Learned estimates of DFT results for materials that may not exist (not calculations):

Formula	Symmetry	Theory	Largest phonon band gap [cm^-1]
ScFe6Ge6	P6/mmm	ML-r²SCAN	0
cesium octafluororhenate(VII) (CsReF8)	P4/nmm	ML-r²SCAN	135
Zn2S2O3	P1	ML-r²SCAN	179
CuNiF8	P2/c	ML-r²SCAN	48
Rb4ZnP2	R-3m	ML-r2SCAN+rVV10	198
Ca4La2Ge2PbS12	P63/mmc	ML-r2SCAN+rVV10	40
Sc5Si3	P63/mcm	ML-r²SCAN	6
Sc4Mo3Ir2Ru3	Pmc21	ML-r²SCAN	0
Cs7LiMn2O6	C2221	ML-r2SCAN+U+rVV10	111
sodium orthoniobate (Na3NbO4)	Pmn21	ML-r²SCAN	266
Ca2IClF2	I-4	ML-r2SCAN+rVV10	15
CaHf5Ga3Sn3Au	C2/m	ML-r²SCAN	5
ZrSn2Se3S3	P-1	ML-r2SCAN+rVV10	5
K2GeSe3	P-1	ML-r2SCAN+rVV10	47
CuC10O3H9Cl2	I-4	ML-r2SCAN+rVV10	1473
Na3AlO6	Cmc21	ML-r²SCAN	257
bismuth pyrostannate (Bi2Sn2O7)	Fd-3m	ML-r²SCAN	28
Sr2CoHfO6	P4/mmm	ML-r2SCAN+U	40
Ba3CaSi2	Ibam	ML-r²SCAN	10
Sr9ZnSnN8	P-1	ML-r²SCAN	54
Cd2O	R3m	ML-r2SCAN+rVV10	42
Ca3Ag2O7	Cmc21	ML-r2SCAN+U	37
Ni23B6	Fm-3m	ML-r²SCAN	125
Y2Cu2Te4Se3	P-3	ML-r2SCAN+rVV10	10
PVO4	Pna21	ML-r²SCAN	205
Fr6Te2S	Pnma	ML-r2SCAN+rVV10	32
BaTiSi3O9	Cm	ML-r²SCAN	92
CsWF6	P6222	ML-r²SCAN	160
MgZn7Te8	F-43m	ML-r2SCAN+rVV10	82
Ca2AlTaS6	P21/c	ML-r²SCAN	28
Cu6TaVS8	P-4m2	ML-r²SCAN	91
Ca4Sc4In3Pd5	Cmcm	ML-r²SCAN	6